Estimates for ideal, clean interfaces

crystal & method & remark & work of separation [J m⁻²] \\
\hline
P4/mbm Hf3Ge2(110) on R-3c Ba3W2O9(01-12) & surrogate r2SCAN+rVV10 & this method failed a lab check: work of separation & 1.7 \\
Pnnm CaCl2(010) on P21/c As2Se3(010) & surrogate r2SCAN+rVV10 & - & 0.3 \\
Ta (110)/LaZn5 (11-21) stack & surrogate r2SCAN+rVV10 & - & 3.1 \\
LaRh2 (110)/PdHg (101) stack & surrogate r2SCAN+rVV10 & - & 2.5 \\
TmTl (111)/Na3Sb (10-10) stack & surrogate r2SCAN+rVV10 & this method failed a lab check: work of separation & 1 \\
MoB (001)/Ta3Al2C (100) stack & surrogate r2SCAN+rVV10 & - & 4.4 \\
SrZnO2 (001)/hexagonal BN (0001) stack & surrogate r2SCAN+rVV10 & - & 0.6 \\
SiC (110) [F-43m]/HgCdTe2 (112) [zincblende (110)] stack & surrogate r2SCAN+rVV10 & - & 1.1 \\